Approximate values: calculated results with some random noise added.

Modelling the Cu2As–zinc oxide (000-1) interface (remark: this method failed its lab check) with approximate r2SCAN with HSE06 band edges, one finds that the p-type Schottky barrier is 2.68 eV.
The table lists the approximate r²SCAN upper bound on the migration barrier in the (1 0 -1) plane for Zr migration by the interstitial mechanism in InGaZnO4 (P2/m, ordered crystalline, charge +4) (remark: In r2SCAN a form with the displaced host atom further from the guest, or the host further rearranged, lies up to 0.9 eV below the lowest compact form) as 1.63 eV.
The approximate r²SCAN prediction for the energy of the Ge-site substitutional defect in the first atomic layer on the Si0.5Ge0.5 side, relative to the primary interface site of interstitial Br at the Si0.5Ge0.5/Si(110) interface (1.19×10¹⁴ cm⁻²) (remark: another sort of site lies lower; the alloy is an ordered stand-in) is -0.29 eV.
Here the impurity segregation energy from the bulk for As for Ge in the film (site 24, with 7 Ti as neighbours) at a contact of amorphous Ti0.50(Si,Ge)0.50 on Si0.5Ge0.5, wide sample 6 is given by approximate HSE06 + spin-orbit coupling as about -1.55 eV.
Q: What is the approximate r2SCAN+rVV10 work of separation for rhombohedral bismuth(0001) with a monoclinic Pt5Se4(10-2) overlayer? A: about 0.8 J/m^2.
Entry for As migration by the interstitial mechanism in InP (F-43m, zinc-blende, charge +1) (remark: The lowest form's or the saddle's largest moves, in the smaller cell and then in HSE06, add up to over 0.8 Å, so HSE06's value is less sure): approximate r²SCAN 3D migration energy barrier E_m = about 0.65 eV.
